A chlorine interstitial in magnesium telluride (space group F-43m, No. 216) was studied in an ML model of the study of a defect (r2SCAN+rVV10, against HSE06's band edges, with one trapped carrier's self-interaction removed) (remark: further charges may be stable), where its defect formation energy E_f (EF at midgap, most favorable chemical potentials) equals 1.49 eV. Calcium on the mercury site in Ca2HgSe3 (space group Cc, No. 9) (growth conditions giving the lowest defect formation energy) was studied in ML-r2SCAN+rVV10 with HSE06 band edges (remark: further charges may be stable), where its defect formation energy with EF halfway between the VBM and CBM equals 0.50 eV. Within ML-r2SCAN with HSE06 band edges, a substitutional nitrogen impurity at the oxygen site in YBiO3 (space group R3c, No. 161) (growth conditions giving the lowest defect formation energy) (remark: further charges may be stable) is found to have a defect formation energy with EF halfway between the VBM and CBM of 2.96 eV. A substitutional magnesium impurity at the copper site in Cu2CdSnSe2S2 (space group Fmm2, No. 42) (growth conditions giving the lowest defect formation energy) was studied in ML-r2SCAN with HSE06 band edges (remark: further charges may be stable), where its defect formation energy with EF halfway between the VBM and CBM equals 0.40 eV. Interstitial barium in BaTiN2 (space group R-3m, No. 166) (growth conditions giving the lowest defect formation energy) was studied in ML-r2SCAN with HSE06 band edges (remark: further charges may be stable), where its defect formation energy with EF halfway between the VBM and CBM equals 5.43 eV. Within ML-r2SCAN with HSE06 band edges, nitrogen on the aluminum site in Al5C3N (space group P6_3mc, No. 186) (growth conditions giving the lowest defect formation energy) (remark: further charges may be stable) is found to have a defect formation energy with EF halfway between the VBM and CBM of 5.12 eV. Within an ML model of the study of a defect (r2SCAN, against HSE06's band edges), a substitutional antimony impurity at the magnesium site in ordered Mg0.75Zn0.25O (space group Pm-3m, No. 221) (remark: further charges may be stable) is found to have a defect formation energy E_f (EF at midgap, most favorable chemical potentials) of 2.56 eV. A substitutional fluorine impurity at the selenium site in AgIn3P2Se2 (space group P-4m2, No. 115) (growth conditions giving the lowest defect formation energy) was studied in ML-r2SCAN+rVV10 with HSE06 band edges (remark: further charges may be stable), where its defect formation energy with EF halfway between the VBM and CBM equals 1.13 eV. A substitutional nitrogen impurity at the oxygen site in Cd4OS3 (space group P-43m, No. 215) (growth conditions giving the lowest defect formation energy) was studied in ML-r2SCAN with HSE06 band edges (remark: further charges may be stable), where its defect formation energy with EF halfway between the VBM and CBM equals 3.06 eV. Bi on S's site in GaSBr7 (space group Pc) was studied in an ML model of the study of a defect (r2SCAN+rVV10, against HSE06's band edges, with one trapped carrier's self-interaction removed) (remark: further charges may be stable), where its defect formation energy E_f (EF at midgap, most favorable chemical potentials) equals 1.11 eV. Within ML-r2SCAN with HSE06 band edges, a hydrogen interstitial in AgBi4F13 (space group I-4, No. 82) (growth conditions giving the lowest defect formation energy) (remark: further charges may be stable) is found to have a defect formation energy with EF halfway between the VBM and CBM of 1.25 eV. Within ML-r2SCAN+rVV10 with HSE06 band edges, a sulfur-site vacancy in tin disulfide (space group Pbca, No. 61) (growth conditions giving the lowest defect formation energy) (remark: further charges may be stable) is found to have a defect formation energy with EF halfway between the VBM and CBM of 0.76 eV. Within ML-r2SCAN+rVV10 with HSE06 band edges, an arsenic-site vacancy in Al9Ag3GeAs8Se6 (space group P2_1/m, No. 11) (growth conditions giving the lowest defect formation energy) (remark: further charges may be stable) is found to have a defect formation energy with EF halfway between the VBM and CBM of 2.53 eV. A nitrogen-site vacancy in HfAsN3 (space group C2/m, No. 12) was studied in an ML model of the study of a defect (r2SCAN, against HSE06's band edges) (remark: further charges may be stable), where its defect formation energy E_f (EF at midgap, most favorable chemical potentials) equals 1.32 eV. Within ML-r2SCAN with HSE06 band edges, F on Se's site in Sc2Se3 (space group C2/m) (in the growth that favours it most) (remark: further charges may be stable) is found to have a defect formation energy with EF halfway between the VBM and CBM of 0.38 eV. Within ML-r2SCAN with HSE06 band edges, a substitutional silicon impurity at the gallium site in YGaO3 (space group Pnma, No. 62) (growth conditions giving the lowest defect formation energy) (remark: further charges may be stable) is found to have a defect formation energy with EF halfway between the VBM and CBM of 0.26 eV. Within an ML model of the study of a defect (r2SCAN, against HSE06's band edges), a hydrogen interstitial in Ca2Bi2O5 (space group P-1, No. 2) (remark: further charges may be stable) is found to have a defect formation energy E_f (EF at midgap, most favorable chemical potentials) of 0.21 eV. Within ML-r2SCAN with HSE06 band edges, a sulfur-site vacancy in HoPdS2 (space group Pnma, No. 62) (growth conditions giving the lowest defect formation energy) (remark: further charges may be stable) is found to have a defect formation energy with EF halfway between the VBM and CBM of 1.95 eV. Indium on the mercury site in CuHg2InS4 (space group I-42m, No. 121) (growth conditions giving the lowest defect formation energy) was studied in ML-r2SCAN with HSE06 band edges (remark: further charges may be stable), where its defect formation energy with EF halfway between the VBM and CBM equals -0.30 eV. W on Sb's site in AlGe8Sb (space group Imm2) (in the growth that favours it most) was studied in ML-r2SCAN+rVV10 with HSE06 band edges (remark: further charges may be stable), where its defect formation energy with EF halfway between the VBM and CBM equals 2.96 eV. An iodine interstitial in Ba2Si5N8 (space group Pmn2_1, No. 31) was studied in an ML model of the study of a defect (r2SCAN, against HSE06's band edges) (remark: further charges may be stable), where its defect formation energy E_f (EF at midgap, most favorable chemical potentials) equals 7.66 eV. Within ML-r2SCAN with HSE06 band edges, a substitutional nitrogen impurity at the oxygen site in bismuth oxide (space group P2_1/c, No. 14) (growth conditions giving the lowest defect formation energy) (remark: further charges may be stable) is found to have a defect formation energy with EF halfway between the VBM and CBM of 2.57 eV. Within ML-r2SCAN with HSE06 band edges, sulfur on the lithium site in LiRaBS3 (space group P2_1/c, No. 14) (growth conditions giving the lowest defect formation energy) (remark: further charges may be stable) is found to have a defect formation energy with EF halfway between the VBM and CBM of 0.95 eV. A substitutional selenium impurity at the tellurium site in CsNdTe2 (space group R-3m, No. 166) was studied in an ML model of the study of a defect (r2SCAN+rVV10, against HSE06's band edges, with one trapped carrier's self-interaction removed) (remark: further charges may be stable), where its defect formation energy E_f (EF at midgap, most favorable chemical potentials) equals 0.17 eV. Within ML-r2SCAN with HSE06 band edges, a sodium interstitial in Sn7ZrO16 (space group P-1, No. 2) (growth conditions giving the lowest defect formation energy) (remark: further charges may be stable) is found to have a defect formation energy with EF halfway between the VBM and CBM of 0.67 eV. Nb on Er's site in ErNbO4 (space group P-1) (in the growth that favours it most) was studied in ML-r2SCAN with HSE06 band edges (remark: further charges may be stable), where its defect formation energy with EF halfway between the VBM and CBM equals -1.02 eV. Sn on Al's site in MgAl2SnSb4 (space group I-42m) (in the growth that favours it most) was studied in ML-r2SCAN+rVV10 with HSE06 band edges (remark: further charges may be stable), where its defect formation energy with EF halfway between the VBM and CBM equals 0.31 eV. Within an ML model of the study of a defect (r2SCAN, against HSE06's band edges), a gold interstitial in Lu2O2(O2) (space group C2/m, No. 12) (remark: further charges may be stable) is found to have a defect formation energy E_f (EF at midgap, most favorable chemical potentials) of 4.88 eV. Within ML-r2SCAN with HSE06 band edges, C on O's site in Hf2SnO5 (space group P-1) (in the growth that favours it most) (remark: further charges may be stable) is found to have a defect formation energy with EF halfway between the VBM and CBM of 3.97 eV. Interstitial selenium in Te2Se4 (space group C2/m, No. 12) (growth conditions giving the lowest defect formation energy) was studied in ML-r2SCAN+rVV10 with HSE06 band edges (remark: further charges may be stable), where its defect formation energy with EF halfway between the VBM and CBM equals 0.88 eV. Within an ML model of the study of a defect (r2SCAN, against HSE06's band edges), a substitutional boron impurity at the silicon site in Ag2CdSiSe2S2 (space group C2, No. 5) (remark: further charges may be stable) is found to have a defect formation energy E_f (EF at midgap, most favorable chemical potentials) of 0.64 eV. An oxygen-site vacancy in La3ScO6 (space group R-3, No. 148) was studied in an ML model of the study of a defect (r2SCAN, against HSE06's band edges) (remark: further charges may be stable), where its defect formation energy E_f (EF at midgap, most favorable chemical potentials) equals -1.37 eV.